monolayer ZrSe3 on TiSe2
functional: ML-r²SCAN+rVV10 with HSE06 band edges
remark: this method failed a lab check
φBn: 0.81 eV

ML Bi₂Te₃ on a Ni(100) electrode
functional: ML-r²SCAN+rVV10 with HSE06 band edges
remark: this method failed a lab check
φBn: -0.61 eV

ML ZrSe₃ on an AuAl₂(111) electrode
functional: ML-r²SCAN+rVV10 with HSE06 band edges
remark: this method failed a lab check
φBn: 0.28 eV

ML WS₂ on a Td-MoTe₂ electrode
functional: ML-r²SCAN+rVV10 with HSE06 band edges
remark: this method failed a lab check
φBn: 0.95 eV

ML WSi₂N₄ on a Td-MoTe₂ electrode
functional: ML-r²SCAN+rVV10 with HSE06 band edges
remark: this method failed a lab check
φBn: 1.68 eV

ML BiOBr on a Cd(101̄0) electrode
functional: ML-r²SCAN+rVV10 with HSE06 band edges
remark: this method failed a lab check
φBn: -0.39 eV

ML MoS₂ on an Y(101̄0) electrode
functional: ML-r²SCAN+rVV10 with HSE06 band edges
remark: this method failed a lab check
φBn: 0.64 eV

ML MoSSe (S side down) on a Td-WTe₂ electrode
functional: ML-r²SCAN+rVV10 with HSE06 band edges
remark: this method failed a lab check
φBn: 0.33 eV

ML GaS on a Rh(100) electrode
functional: ML-r²SCAN+rVV10 with HSE06 band edges
remark: this method failed a lab check
φBn: 1.05 eV

monolayer Sb2Te3 on Hf(0001)
functional: ML-r²SCAN+rVV10 with HSE06 band edges
remark: this method failed a lab check
φBn: -0.17 eV

ML Bi₂Se₃ on an Os(0001) electrode
functional: ML-r²SCAN+rVV10 with HSE06 band edges
remark: this method failed a lab check
φBn: -0.65 eV

ML BiOI on a NbC(100) electrode
functional: ML-r²SCAN+rVV10 with HSE06 band edges
remark: this method failed a lab check
φBn: -0.58 eV